crystal & symmetry & theory & result \\
\hline
trigonal NiPt$_4$Cu & P3m1, no. 156 & ML-r²SCAN & ε″ (interband, 0.75 eV) 74 \\
Pnma Sb2Se3(100) on C2/c ZnSiO3(110) & - & ML-r²SCAN+rVV10 & dipole-induced potential shift at the interface -0.90 eV \\
orthorhombic BaYFeSe$_3$ & Cmcm, no. 63 & ML-r²SCAN with spin–orbit coupling & r2SCAN E$_g$ w/ SOC 0.35 eV \\
Ti10Fe3Cu4Sb15Pd6Rh2 & Cm & ML-r²SCAN & magnetization M 0.001 Bohr magnetons per atom \\
monoclinic BeCo$_4$O$_8$ & Cm, no. 8 & ML-r²SCAN+U and HSE06 & refractive index (RI) 2.72 \\
Cu2Pd5Si2 & P-1 & ML-r²SCAN & atomization energy per atom with SOC 4.60 eV atom⁻¹ \\
orthorhombic NbPdB & Cmcm, no. 63 & ML-r²SCAN & ε″ (interband, 1.25 eV) 29.6 \\
orthorhombic Ba$_6$CoIr & Pmm2, no. 25 & ML-r²SCAN & electrical resistivity times electron MFP 60.1 ×10⁻¹⁶ Ω m² \\
tetragonal CuVRu$_2$ & P4/mmm, no. 123 & ML-r²SCAN & plasmonic quality factor −ε$_1$/ε$_2$ at 633 nm 0.12 \\
tetragonal Y$_4$Ni & I4/m, no. 87 & ML-r²SCAN & first (lowest) plasmon energy 11.9 eV \\
Ni12H22N2O2S2 & Cm & ML-r²SCAN+rVV10 & vibrational zero-point energy 158 meV per atom \\
CdBa3O4 & Pmn21 & ML-r²SCAN & dE_g/dP 21 meV/GPa \\
cubic Pt$_8$AlY$_2$ & Pa$\bar{3}$, no. 205 & ML-r²SCAN & DOS(E$_F$) 0.571 per eV per atom \\
orthorhombic Li$_4$Ba$_3$Bi$_4$ & Immm, no. 71 & ML-r²SCAN+rVV10 & cohesive energy of the solid 3.09 eV atom⁻¹ \\
cubic MgRhZnGa & F$\bar{4}$3m, no. 216 & ML-r²SCAN & Fermi-surface rms average of v$_F$ 9.6 ×10⁵ m/s \\
Hf2RhCu3Ga2 & R3 & ML-r²SCAN & v$_m$ 2.28 km s⁻¹ \\